Estimated by a model fitted to DFT

* monoclinic hafnia (P2₁/c, #14), Y–Li complex (Y_{Hf}–Liᵢ): surrogate HSE06 binding energy (positive if they attract) (between neutral defects) 5.28 eV
* diamond-cubic carbon (Fd3̄m, #227), diffusion of the O_{C}-V_{C} complex, +1 charge state: ML-estimated r²SCAN migration barrier 6.46 eV
* zinc-blende ZnS (F4̄3m, #216), Be–Cr complex (Be_{Zn}–Crᵢ): ML-predicted HSE06 (remark: shallow levels aren't counted) transition level above valence band (+2/+1) 1.04 eV
* 2H-MoS2 (P63/mmc), Cu on Mo's site next to Sc on Mo's site: estimated HSE06 binding energy (positive if they attract) (Cu_Mo(0) + Sc_Mo(-1) → Cu_Mo–Sc_Mo(-1)) 0.53 eV
* theta-Al2O3 (C2/m), B on Al's site next to W on Al's site: ML-HSE06 (remark: shallow levels aren't counted) transition level below conduction band (+2/+1) 3.76 eV
* diamond cubic silicon, K–O complex (K_{Si}–Oᵢ): ML-estimated HSE06 binding energy (positive if they attract) (K_Si(0) + O_i(0) → K_Si–O_i(0)) 1.09 eV
* 4H-silicon carbide, C–Na complex (Cᵢ–Naᵢ): ML-HSE06 binding energy (positive if they attract) (C_i(0) + Na_i(+1) → C_i–Na_i(+1)) 0.61 eV
* fcc elemental silver (Fm3̄m, #225), diffusion of the I_{Ag}-V_{Ag} complex: surrogate r²SCAN migration barrier 0.65 eV